At the ML-r2SCANh level, ordered Ba$_{0.2}$Ca$_{0.8}$O (space group R$\bar{3}$m, no. 166) shows a static dielectric constant of 18.5.
At the ML-DFT (r2SCAN) level, RbLiZnTe$_{2}$ (space group P3m1, no. 156) shows a static dielectric constant of 9.7.
At the ML-r2SCAN and r2SCAN+rVV10 level, FrAgBr$_{2}$ (space group Cmcm, no. 63) shows a static dielectric constant of 7.4.
According to ML-DFT (r2SCAN), ThTa2Ti3Ag6O16 (space group P-1) has a static dielectric constant of 66.
According to ML-r2SCAN+U and HSE06, ThP$_{2}$O$_{7}$ (space group P2$_{1}$2$_{1}$2$_{1}$, no. 19) has a static dielectric constant of 7.8.
According to ML-r2SCAN and r2SCAN+rVV10, Ba(O2H4)2(BH4)2 (space group C2/m) has a static dielectric constant of 5.59.
At the ML-r2SCAN+U and HSE06 level, Ag$_{2}$VF$_{6}$ (space group P2$_{1}$/c, no. 14) shows a static dielectric constant of 7.2.
According to ML-DFT (r2SCAN), K$_{3}$Ta$_{3}$Al$_{2}$Zn$_{3}$Cu$_{8}$S$_{13}$ (space group C2, no. 5) has a static dielectric constant of 9.4.
At the ML-r2SCANh level, Zr$_{7}$TcO$_{16}$ (space group P3, no. 143) shows a static dielectric constant of 23.4.
At the ML-r2SCANh level, CaSiO$_{3}$ (space group P2$_{1}$/m, no. 11) shows a static dielectric constant of 7.3.
According to ML-DFT (r2SCAN), ZnSeO$_{4}$ (space group F$\bar{4}$3m, no. 216) has a static dielectric constant of 4.36.
At the ML-DFT (r2SCAN) level, Na2Si2O5 (space group P21) shows a static dielectric constant of 5.06.
At the ML-r2SCAN and HSE06 level, Gd3CuGeS7 (space group P63) shows a static dielectric constant of 14.6.
At the ML-DFT (r2SCAN) level, Sr$_{3}$CaZrO$_{6}$ (space group R$\bar{3}$c, no. 167) shows a static dielectric constant of 18.1.
According to ML-r2SCAN+U and HSE06, ZnNiP4O12 (space group C2/c) has a static dielectric constant of 5.97.
At the ML-r2SCAN and r2SCAN+rVV10 level, Cs2BiSb (space group P21/c) shows a static dielectric constant of 11.4.
At the ML-DFT (r2SCAN) level, CdBe4Te5 (space group I-4) shows a static dielectric constant of 9.0.
According to ML-DFT (r2SCAN), La$_{3}$Y$_{3}$In$_{2}$Ga$_{4}$O$_{18}$ (space group Pmc2$_{1}$, no. 26) has a static dielectric constant of 20.9.
According to ML-r2SCAN and r2SCAN+rVV10, RbBi$_{2}$Br$_{7}$ (space group P$\bar{1}$, no. 2) has a static dielectric constant of 12.6.
According to ML-r2SCAN and r2SCAN+rVV10, Ca$_{3}$Se$_{2}$Te (space group Immm, no. 71) has a static dielectric constant of 11.2.
According to ML-DFT (r2SCAN), LaCuS$_{2}$ (space group P2$_{1}$/c, no. 14) has a static dielectric constant of 18.7.
At the ML-DFT (r2SCAN) level, Ag$_{8}$Mg$_{3}$Ga$_{4}$RhF$_{28}$ (space group P1, no. 1) shows a static dielectric constant of 8.6.
According to ML-r2SCAN+U and HSE06, RaCe$_{2}$MnO$_{6}$ (space group Pnma, no. 62) has a static dielectric constant of 27.2.
According to ML-DFT (r2SCAN), C$_{22}$H$_{30}$N$_{4}$O$_{12}$Zn$_{3}$ (space group P$\bar{1}$, no. 2) has a static dielectric constant of 4.54.
According to ML-r2SCANh, CuSrO$_{2}$ (space group R$\bar{3}$m, no. 166) has a static dielectric constant of 8.3.
At the ML-DFT (r2SCAN) level, SrPbF$_{6}$ (space group R$\bar{3}$, no. 148) shows a static dielectric constant of 5.95.
At the ML-DFT (r2SCAN) level, In3Bi4AsSe4S5 (space group Pm) shows a static dielectric constant of 42.8.
According to ML-r2SCAN+U, with HSE06's ε∞, NiIn$_{2}$GeO$_{6}$ (space group C222$_{1}$, no. 20) has a static dielectric constant of 13.8.
At the ML-r2SCAN and r2SCAN+rVV10 level, SrScPSe (space group R3m) shows a static dielectric constant of 19.2.
According to ML-r2SCAN+U, with HSE06's ε∞, SrHo$_{2}$NiO$_{5}$ (space group Immm, no. 71) has a static dielectric constant of 26.9.
At the ML-DFT (r2SCAN) level, GaGeSiP (space group R3m) shows a static dielectric constant of 12.7.
At the ML-DFT (r2SCAN) level, Cs2ZnF4 (space group Pnma) shows a static dielectric constant of 7.6.